Properties predicted by machine learning for possibly hypothetical materials (not simulated directly):

FeIrO₃ in P1, no. 1 by ML-r²SCAN → largest atomic moment 3.6 μB